Learned estimates of DFT results (not simulated directly):

ML-r2SCAN shifted to the HSE06 gap gives YLa2O4F [P4/mmm] an onset of direct absorption at 1 per μm of 5.55 eV.
ML-r2SCAN shifted to the HSE06 gap with spin–orbit coupling gives SnU2Na2O8F2 [I4_1/amd] an onset of direct absorption at 1 per μm of 3.99 eV.
ML-r2SCAN+rVV10 shifted to the HSE06 gap gives MgK2Rb2As2 [R-3m] an onset of direct absorption at 1 per μm of 1.71 eV.
ML-r2SCAN+U shifted to the HSE06 gap predicts that Cd3K5O12F [C2/c] has an onset of direct absorption at 1 per μm of 3.37 eV.
ML-r2SCAN+U shifted to the HSE06 gap predicts that Na2MgMnF6 [P21/c] has an onset of direct absorption at 1 per μm of 7.32 eV.
ML-r2SCAN shifted to the HSE06 gap gives Ti2CaO5 [C2/c] an onset of direct absorption at 1 per μm of 4.38 eV.
ML-r2SCAN+rVV10 shifted to the HSE06 gap gives EuRbBr3 [Pnma] an onset of direct absorption at 1 per μm of 3.51 eV.
ML-r2SCAN+U shifted to the HSE06 gap gives Ru2MnSr3O9 [P-3m1] an onset of direct absorption at 1 per μm of 1.83 eV.
ML-r2SCAN+U shifted to the HSE06 gap gives W4CoTi3La2O18 [P2/m] an onset of direct absorption at 1 per μm of 1.39 eV.
ML-r2SCAN shifted to the HSE06 gap gives Cr2GaBiS6 [P2_1/m] an onset of direct absorption at 1 per μm of 2.30 eV.
ML-r2SCAN shifted to the HSE06 gap predicts that Be10Mg5Sb2C4N8 [Pmn2_1] has an onset of direct absorption at 1 per μm of 2.99 eV.
ML-r2SCAN shifted to the HSE06 gap predicts that ScAlZn2Ag2S6 [P-1] has an onset of direct absorption at 1 per μm of 3.20 eV.
ML-r2SCAN+rVV10 shifted to the HSE06 gap gives Tl2O2BrCl [Pmm2] an onset of direct absorption at 1 per μm of 2.08 eV.
ML-r2SCAN+U shifted to the HSE06 gap gives Hf2Li2NaO7 [R3m] an onset of direct absorption at 1 per μm of 2.62 eV.
ML-r2SCAN shifted to the HSE06 gap gives W2UK2O10 [Pnma] an onset of direct absorption at 1 per μm of 4.19 eV.
ML-r2SCAN+rVV10 shifted to the HSE06 gap predicts that C8H10F2 [C2/c] has an onset of direct absorption at 1 per μm of 6.52 eV.
ML-r2SCAN shifted to the HSE06 gap predicts that CuIn5RaSeS8 [P1] has an onset of direct absorption at 1 per μm of 2.08 eV.
ML-r2SCAN shifted to the HSE06 gap gives Ca2MgCr2O8·2H2O [P-1] an onset of direct absorption at 1 per μm of 3.18 eV.
ML-r2SCAN+rVV10 shifted to the HSE06 gap predicts that GePbI4 [C2/m] has an onset of direct absorption at 1 per μm of 2.87 eV.
ML-r2SCAN+rVV10 shifted to the HSE06 gap gives KLaCdTe3 [Cmcm] an onset of direct absorption at 1 per μm of 2.48 eV.
ML-r2SCAN shifted to the HSE06 gap gives V4Nb6Y5Fr5Te35 [C2/c] an onset of direct absorption at 1 per μm of 0.77 eV.
ML-r2SCAN+rVV10 shifted to the HSE06 gap gives Pd2KS3 [R-3m] an onset of direct absorption at 1 per μm of 1.71 eV.
ML-r2SCAN+rVV10 shifted to the HSE06 gap predicts that HgLi2SiSe4 [I-42m] has an onset of direct absorption at 1 per μm of 2.33 eV.
ML-r2SCAN+rVV10 shifted to the HSE06 gap gives C18H20P4O6 [P-1] an onset of direct absorption at 1 per μm of 4.79 eV.
ML-r2SCAN shifted to the HSE06 gap gives Mg2VO5H [Pnma] an onset of direct absorption at 1 per μm of 5.23 eV.
ML-r2SCAN shifted to the HSE06 gap with spin–orbit coupling predicts that BiSr4SbI2 [P2/m] has an onset of direct absorption at 1 per μm of 1.49 eV.
ML-r2SCAN+rVV10 shifted to the HSE06 gap gives AlAgCs2As2 [P4_2/m] an onset of direct absorption at 1 per μm of 2.09 eV.
ML-r2SCAN shifted to the HSE06 gap gives RuK3O3 [Cmcm] an onset of direct absorption at 1 per μm of 2.60 eV.
ML-r2SCAN shifted to the HSE06 gap predicts that AlYCa3O6 [Pmc2_1] has an onset of direct absorption at 1 per μm of 5.92 eV.
ML-r2SCAN shifted to the HSE06 gap predicts that V2Rb2Cs2O7 [C2/m] has an onset of direct absorption at 1 per μm of 5.21 eV.
ML-r2SCAN+rVV10 shifted to the HSE06 gap gives CsNaSiS3 [P-1] an onset of direct absorption at 1 per μm of 4.45 eV.
ML-r2SCAN shifted to the HSE06 gap predicts that Al2Ga2SiO8 [C2/m] has an onset of direct absorption at 1 per μm of 5.86 eV.